Estimates, from a fitted model

Columns: ML-estimated lattice constant a [Å]; ML-estimated hardness [GPa]; ML-estimated volume per atom [Å³]; ML-estimated bulk modulus [GPa]; ML-estimated shear modulus [GPa]
I4/mmm Ca₂F₇Na₃ 5.371 1.16 13.67 55 30
P6₃/mmc CoTe 3.836 3.50 17.70 90 45
I4/mmm FeBiRh₂ 4.569 2.97 15.79 170 49
Fm-3m Cu2Ni3 3.234 2.45 11.21 170 67
P4/mbm BaTb2ZnS5 8.23 3.59 22.7 66 36
Pm-3n Nb3.67Al0.33 6.69 4.55 17.90 180 42
P4/nmm Sr₀.₄Zn₀.₆SbSe₂F 4.212 1.29 22.9 38 19
I4/m Ba₁₇Nd₁₆Hg₈Pt₄O₅₇ 9.99 5.5 16.46 110 44
P4/nmm Tb0.16Er0.84TiGe 4.064 4.68 20.4 90 51
P63/mmc YCo1.25Mn0.75 5.931 4.99 17.04 90 38
I4/mmm Yb0.03Ca0.97Co1.588Ni0.302As2 4.028 4.97 16.63 70 42
P6₃/mmc CaLu₅ 4.661 0.83 31.0 39 22
P4/mbm Ag3CrF7 7.56 1.82 13.70 47 14
P-3m1 YbBe2As2 3.913 7.4 17.40 77 53
P6₃/mmc DyRhAs 4.694 5.3 18.60 120 51
P3̄m1 Rb₃TlP₂O₆F₂ 6.166 1.98 18.29 28 14
R-3c K21Cu3Te12O16 9.37 1.68 26.2 24 12
Fd3̄m TmRu₂ 6.51 5.4 17.20 190 49
R3̄m ScTlN₂ 3.172 6.9 13.23 150 78
F4̄3m LiBe₀.₂Zn₀.₈As 6.122 4.99 16.95 58 47
Fm-3m Mg2Si0.95Ge0.05 6.52 5.3 21.4 55 48
I4/mmm Sr₀.₀₈Ca₀.₉₂Co₁.₄₁₇₅As₂Ir₀.₄₇₂₅ 4.046 5.2 17.28 70 43
P4₂/mnm NiAg₂P₂O₇ 6.92 4.20 12.00 80 28
I4/mmm SbPt₂Si₂ 4.335 7.7 17.23 160 55
P4/mmm Mn₂.₁₅Zn₁.₈₅ 3.226 2.53 14.29 90 45
P4/mmm SrNdMg2Br5 7.71 1.51 29.8 25 13
I-43m Y3Ir4Ga4 8.16 6.9 18.77 140 45
Fm3̄m Mg₂MnAl 6.300 2.46 17.55 63 40
P6₃/mmc Ho₀.₀₅Hf₀.₉₅ 4.200 2.16 22.8 110 51
P-421m Rb2MnAs2O7 8.23 2.48 17.28 43 18
P4/mbm Ce5Lu3C8 5.767 7.8 17.61 100 46
Pm3̄m Cu₃Pd₀.₉₈₉Nb₀.₀₆N₀.₉₄ 3.988 4.16 11.69 160 61